Estimates for ideal, clean interfaces

formula; theory; remark; work per unit area to separate the interface into two free surfaces [J/m²]
hexagonal Co (10-11)/tetragonal Sn (100) interface; surrogate r2SCAN+rVV10; -; 2.7
tetragonal ZrH2 (112)/cubic K2Te (111) interface; surrogate r2SCAN+rVV10; this method failed a lab check: work of separation; 0.8